According to ML-DFT-r2SCAN, Na2UTeO7 in P21/c has a bulk modulus (K) of 69 GPa.